Output of a DFT surrogate for real and hypothetical materials (not simulated directly)

With ML-DFT-r2SCAN, we obtain for Mn3RuIr2Si3 (#38) an energy of formation of -0.63 eV/atom.

Calculations on AgYPtS3 (#19) with ML-DFT-r2SCAN yield an energy of formation of -1.14 eV/atom.

With ML-r2SCAN+rVV10 with HSE06 band edges, we obtain for a N_O center in WOBr4 (tungsten(VI) oxytetrabromide) (#79) (remark: further charges may be stable) a transition level above valence band (0/-1) of 0.74 eV.

With ML-DFT-r2SCAN, we obtain for a film of crystalline WRuC2 on amorphous hafnium oxide (remark: a learned potential made the glass) a unrelaxed work of separation of 1.45 J/m².

Calculations on cubic strontium selenide (100) with a rutile ruthenium dioxide (100) overlayer with ML-r2SCAN+rVV10 with HSE06 band edges (remark: this method failed a lab check) yield an electron barrier of 2.19 eV.

Calculations on HfGe on 4H-SiC(0001) with ML-DFT-r2SCAN yield an interface energy of 1.88 J/m².

With ML-DFT-r2SCAN, we obtain for the Ca3Sc4O8 (110) surface (#212) a surface energy of 1.10 J/m2.

Calculations on R-3m Bi4Se3(0001) on P-6m2 ZrTe(10-11) with ML-r2SCAN+rVV10 (remark: this method failed a lab check) yield a work of separation of 1.77 J/m².

With ML-DD-RSH-CAM, we obtain for a Te_i center in RbNaTe (#62) (remark: further charges may be stable) a transition level above valence band (+1/0) of 0.82 eV.

Calculations on the SbS2 (110) surface (#205) (from the bulk band edges) with ML-DFT-r2SCAN yield an ionization energy of 5.01 eV.

Calculations on the NaTlS (201) surface (#129) with ML-r2SCAN+rVV10 yield a surface energy of 0.32 J/m2.

Calculations on the Sr4OBr6 (11-20) surface (#186) (from the bulk band edges) with ML-DFT-HSE06 yield an ionization energy of 7.19 eV.

With ML-r2SCAN+rVV10, we obtain for ZnTeH40C26O8 (#15) a hole mass of 10.5 m_e.

Calculations on LaErIn3Co2O10 (#2) with ML-DFT-r2SCAN yield a mean lattice thermal conductivity with one isotope of each element at 300 K by the Boltzmann equation in r2SCAN of 3.20 W/(m K).

Calculations on LaIr5 on InAlP2(001) with ML-DFT-r2SCAN yield an interface energy of -0.83 J/m².

Calculations on Ca7Mg4V14InIr15 (I4/mmm) with ML-DFT-r2SCAN yield an energy of formation of -0.55 eV/atom.

Calculations on 4H-SiC with an amorphous LuGaO3 overlayer with ML-r2SCAN with hybrid band edges (remark: a learned potential made the glass; this method failed a lab check) yield an electron barrier of -0.33 eV.

Calculations on amorphous silicon tantalum lanthanum hafnium oxide (Ta/(Si+Ta+La+Hf) = 0.38, La/(Si+Ta+La+Hf) = 0.06, Hf/(Si+Ta+La+Hf) = 0.05) with ML-r2SCAN+rVV10 (remark: a learned potential made the glass) yield a formation energy of -3.06 eV/atom.

Calculations on a V_Te[0] center in SnTe2 (tin ditelluride) (#122) (Te-rich) with ML-r2SCAN+rVV10 yield a defect formation energy of 0.88 eV.

With ML-DFT-r2SCAN, we obtain for the Cs3KRu2O8 (10-10) surface (#164) an ionization energy of 3.51 eV.

With ML-DFT-r2SCAN, we obtain for SrTm2SnO5 (#127) a static permittivity of 32.1.

With ML-DFT-r2SCAN, we obtain for amorphous Si61Mg20Ta19 oxynitride with 23% N (remark: a learned potential made the glass) a formation energy of -2.43 eV/atom.

With ML-HSE06+SOC, we obtain for Si0.75Ge0.15625Sn0.09375/Ge0.9375Sn0.0625 on Ge(110) (remark: this method failed a lab check) an electron barrier from the first layer into the second of 0.16 eV.

With an ML model of the study of adsorption in HSE06+D4 (starting from r2SCAN+rVV10's structures), we obtain for the Al2PAs (100) surface (#33) an adsorption energy of S by HSE06+D4 of -0.33 eV.

Calculations on Sr2Zn2NiSnO6 (#33) with ML-r2SCAN+U yield a shear modulus of 34.4 GPa.

With ML-r2SCAN with HSE06's shift, we obtain for a-Se-Ge-As (35 at.% Ge and 3 at.% As, balance Se) (remark: a learned potential made the glass; this method failed a lab check) a predicted Tauc gap of 1.41 eV.

Calculations on monolayer PtSe2 on IrTe2 with ML-r2SCAN+rVV10 yield a unrelaxed work of separation of 0.38 J/m².

With ML-DFT-r2SCAN, we obtain for Ba2NiThO6 (#5) an energy of formation of -2.74 eV/atom.

With ML-DFT-HSE06, we obtain for SrLuIrO6 (#163) a predicted band gap of 0.20 eV.

Calculations on the YNiRh (103) surface (#74) with ML-DFT-r2SCAN yield a work function of 3.56 eV.

Calculations on Ba3YbTa2O9 (#194) with ML-PBEsol+U (remark: without LO-TO splitting) yield a top optical phonon of 815 cm-1.

Calculations on the AgGdS2 (10-14) surface (#166) with ML-DFT-r2SCAN yield an ionization energy of 5.38 eV.